Rough figures, taken from calculations and perturbed at random

Q: What does approximate HSE06 give for Ag on Zn's site next to a vacancy of Zn in wurtzite ZnO (space group P63mc)?
A: The charge-state transition level (−2/−3) under the CBM is 0.68 eV.

Q: What does approximate HSE06 give for the La(Al)–Cuᵢ pair in α-alumina?
A: The pairing energy (positive if bound) for neutral defects is 0.78 eV.

Task: estimate the approximate HSE06 result for the C(O)–La(Zr) pair in ordered Hf₀.₅Zr₀.₅O₂ (space group Pc, no. 7) (atomically ordered alloy) (remark: the host may rearrange around C_O–La_Zr(+5); C_O–La_Zr(+5) may not be converged; the host may rearrange around C_O–La_Zr(+3)).
Answer: charge-state transition level (+5/+3) under the CBM 2.76 eV

Task: estimate the approximate HSE06 result for the Be(B)–V(B) pair in h-boron nitride (remark: Be_B–v_B(0) can rearrange into a lower defect; Be_B–v_B(0) has rearranged away from the named sites; Be_B–v_B can rearrange into a lower defect; v_B can rearrange into a lower defect).
Answer: pairing energy (positive if bound) for Be(B) (q = 0) + V(B) (q = 0) → (Be(B)–V(B)) (q = 0) 2.12 eV

Q: What does approximate HSE06 give for Ga on Si's site next to a vacancy of Si in diamond cubic Si (space group Fd-3m) (remark: at or just beyond a band edge in HSE06)?
A: The charge-state transition level (−1/−2) referenced to the VBM is 1.45 eV.

Q: What does approximate HSE06 give for Br migration by the interstitial mechanism in SiGe (space group F-43m) (ordered zinc-blende, charge -1)?
A: The 3D migration barrier is 1.1 eV.

Q: What does approximate HSE06 give for a vacancy of Si next to interstitial O in 4H-SiC (space group P63mc) (remark: v_Si–O_i(0) can rearrange into a lower defect; v_Si–O_i can rearrange into a lower defect; v_Si can rearrange into a lower defect)?
A: The pairing energy (positive if bound) for neutral defects is 3.81 eV.

Q: What does approximate HSE06 give for the N(O)–O(N) pair in sinoite (disilicon dinitride oxide)?
A: The charge-state transition level (0/−2) under the CBM is 1.61 eV.

Task: estimate the approximate HSE06 result for F on O's site next to Zr on Sc's site in cubic Sc2O3 (space group Ia-3).
Answer: pairing energy (positive if bound) for F(O) (q = +1) + Zr(Sc) (q = +1) → (F(O)–Zr(Sc)) (q = +2) -0.5 eV

Q: What does approximate r2SCAN give for interstitial B (Bᵢ) diffusion in ZrSiO₄ (zirconium silicate) (space group I4₁/amd, no. 141) (zircon-type, charge state -1)?
A: The 3D migration barrier is 1.22 eV.

Q: What does approximate HSE06 give for Mg on In's site next to P on In's site in zinc-blende InP (space group F-43m)?
A: The pairing energy (positive if bound) for Mg(In) (q = -1) + P(In) (q = 0) → (Mg(In)–P(In)) (q = -1) is 0.12 eV.

Q: What does approximate HSE06 give for the Be(Al)–Hf(Al) pair in 2H-aluminum nitride?
A: The pairing energy (positive if bound) for Be(Al) (q = -1) + Hf(Al) (q = +1) → (Be(Al)–Hf(Al)) (q = 0) is 0.43 eV.

Task: estimate the approximate HSE06 result for the F(O)–Sn(Ga) pair in monoclinic gallium oxide.
Answer: pairing energy (positive if bound) for F(O) (q = +1) + Sn(Ga) (q = +1) → (F(O)–Sn(Ga)) (q = +2) -1.2 eV

Task: estimate the approximate r2SCAN result for Au-vacancy-assisted migration of Au-site Nb in Au (gold) (space group Fm3̄m, no. 225) (fcc).
Answer: 3D migration barrier 1.79 eV

Task: estimate the approximate HSE06 result for the N(O)–S(O) pair in alpha-quartz silica.
Answer: charge-state transition level (+1/0) referenced to the VBM 3.87 eV

Q: What does approximate HSE06 give for the Ca(Ga)–Ge(Ga) pair in wurtzite gallium nitride (space group P6₃mc, no. 186)?
A: The pairing energy (positive if bound) for Ca(Ga) (q = 0) + Ge(Ga) (q = +1) → (Ca(Ga)–Ge(Ga)) (q = +1) is 0.46 eV.

Task: estimate the approximate HSE06 result for the Al(Mg)–F(O) pair in rock-salt magnesium oxide.
Answer: pairing energy (positive if bound) for neutral defects 0.71 eV

Q: What does approximate HSE06 give for the Mg(Zn)–Fᵢ pair in InGaZnO₄ (IGZO) (space group P2/m, no. 10) (atomically ordered alloy) (remark: Mg_Zn–F_i can rearrange into a lower defect; F_i can rearrange into a lower defect)?
A: The pairing energy (positive if bound) for neutral defects is -0.02 eV.

Task: estimate the approximate HSE06 result for Ba on Hf's site next to Y on Hf's site in monoclinic HfO2 (space group P21/c) (remark: the host may rearrange around Ba_Hf–Y_Hf(+2); Ba_Hf–Y_Hf(0) has rearranged away from the named sites; the host may rearrange around Ba_Hf–Y_Hf(0)).
Answer: charge-state transition level (+2/0) referenced to the VBM -0.08 eV

Q: What does approximate r2SCAN give for interstitial vanadium diffusion in AlAs (aluminum arsenide) (space group F4̄3m, no. 216) (zinc-blende, charge state 0, unpaired electrons: 5)?
A: The 3D migration barrier is 0.88 eV.

Task: estimate the approximate HSE06 result for interstitial Ti (Tiᵢ) diffusion in MoS₂ (molybdenum disulfide) (space group P6₃/mmc, no. 194) (bulk 2H, charge state +2, unpaired electrons: 2) (remark: r2SCAN's barrier changed by -0.16 eV from the smaller supercell to the larger, so it may not be converged in the cell's size).
Answer: (0 0 1) in-plane migration barrier 1.5 eV

Task: estimate the approximate r2SCAN result for interstitial Pd (Pdᵢ) diffusion in GeO₂ (germanium dioxide) (space group P4₂/mnm, no. 136) (rutile, charge state 0).
Answer: migration energy along [0 0 1] 0.12 eV

Task: estimate the approximate HSE06 result for the Si(Y)–Zr(Y) pair in cubic yttrium oxide.
Answer: pairing energy (positive if bound) for Si(Y) (q = +2) + Zr(Y) (q = +1) → (Si(Y)–Zr(Y)) (q = +3) -0.81 eV

Task: estimate the approximate HSE06 result for the In(Ga)–Liᵢ pair in ZB gallium arsenide.
Answer: pairing energy (positive if bound) for E_F at the CBM -0.05 eV

Task: estimate the approximate HSE06 result for Ga on Zr's site next to Ge on Zr's site in monoclinic ZrO2 (space group P21/c).
Answer: charge-state transition level (0/−1) referenced to the VBM 1.14 eV

Task: estimate the approximate HSE06 result for interstitial Al (Alᵢ) diffusion in WSe₂ (tungsten diselenide) (space group P6₃/mmc, no. 194) (bulk 2H, charge state +1).
Answer: (0 0 1) in-plane migration barrier 1.2 eV

Q: What does approximate r2SCAN give for Ga migration by the vacancy mechanism in SnO2 (space group P42/mnm) (rutile, on Sn's site, paired with a vacancy of Sn, charge -5) (remark: r2SCAN's barrier changed by -0.32 eV from the smaller supercell to the larger, so it may not be converged in the cell's size; The guest and the vacancy have formal charges of one sign, so they may repel, and be kept together only by the definition)?
A: The migration energy along [0 0 1] is 2 eV.

Task: estimate the approximate r2SCAN result for vanadium migration by the vacancy mechanism in Ir (space group Fm-3m) (fcc, on Ir's site, paired with a vacancy of Ir).
Answer: 3D migration barrier 2.54 eV

Q: What does approximate HSE06 give for the O(C)–Sn(C) pair in diamond (carbon)?
A: The charge-state transition level (+1/0) referenced to the VBM is 1.34 eV.

Q: What does approximate HSE06 give for the B(Si)–Mg(Si) pair in β-silicon nitride?
A: The pairing energy (positive if bound) for B(Si) (q = -1) + Mg(Si) (q = -1) → (B(Si)–Mg(Si)) (q = -2) is 0.37 eV.

Q: What does approximate HSE06 give for Mg(Cu) in Cu₂O (cuprous oxide) (space group Pn3̄m, no. 224) (remark: the host may rearrange around Mg_Cu(-1))?
A: The charge-state transition level (0/−1) referenced to the VBM is 2.35 eV.

Task: estimate the approximate HSE06 result for the N(O)–N(O) pair in anatase titanium dioxide (remark: N_O–N_O(+8) has rearranged away from the named sites; N_O–N_O(+8) may not be converged; N_O–N_O(+6) may not be converged; a level of N_O–N_O may be missing).
Answer: charge-state transition level (+8/+6) referenced to the VBM 0.25 eV